{"compound": "Sr5MgAl2(GaO3)6", "space_group": "R-3", "method": "ML-r2SCAN meta-GGA", "r2SCAN electronic dielectric constant": 3.16}
{"compound": "Ba4Sr4B2S7O4", "space_group": "Cc", "method": "ML-r2SCAN meta-GGA", "r2SCAN electronic dielectric constant": 4.11}
{"compound": "KInBr4", "space_group": "P212121", "method": "ML-r2SCAN and r2SCAN+rVV10", "electronic dielectric constant": 3.10}
{"compound": "Ba4BiAsO", "space_group": "I4mm", "method": "ML-r2SCAN meta-GGA", "electronic dielectric constant": 8.1}
{"compound": "CaHf(BO3)2", "space_group": "R-3", "method": "ML-r2SCAN meta-GGA", "r2SCAN electronic dielectric constant": 3.19}
{"compound": "CaFeSn2F16", "space_group": "Pc", "method": "ML-HSE06 hybrid DFT", "electronic dielectric constant": 2.25}
{"compound": "Ba2NiN2", "space_group": "I-43m", "method": "ML-HSE06 hybrid DFT", "electronic dielectric constant": 6.60}
{"compound": "Ti2Zn2Ag4TeS7", "space_group": "Pmn21", "method": "ML-HSE06 hybrid DFT", "electronic dielectric constant": 6.78}